Estimates, from a fitted model

# ML-estimated energy of formation [eV/atom]; ML-estimated thermal conductivity [W/(cm K)]; ML-estimated incompressibility [GPa]; ML-estimated volume per atom [Å³]
Mn0.96Zr0.04N0.91 is -0.49, 0.191, 168, 9.52
Na1.2Li0.8H2SO5 is -1.7, 0.0120, 32.8, 10.87
K3MoN3 is -0.48, 0.0266, 37.0, 20.0
Nd3TmN4 is -1.7, 0.0335, 155, 16.04
SrI0.7V0.3F is -2.9, 0.0123, 37.3, 24.4
BAgO2 is -1.7, 0.0289, 65, 11.77
GeH2S3 is -0.32, 0.0315, 12.5, 19.82
Bi7Se3 is -0.17, 0.0081, 45.5, 31.4
Mn2Mo is -0.05, 0.103, 193, 13.00
WRu8 is -0.04, 0.470, 324, 13.82
Tb3NO6 is -3.1, 0.0216, 142, 13.29
Zr3Pd is -0.42, 0.096, 117, 20.6
Cs2LiGdCl6 is -2.5, 0.0080, 22.8, 29.2
Sr2MgF6 is -4.1, 0.0278, 72, 13.85
Al3Ir (#136) is -0.70, 0.064, 146, 15.42
TlICl2 is -0.68, 0.0052, 13.8, 32.9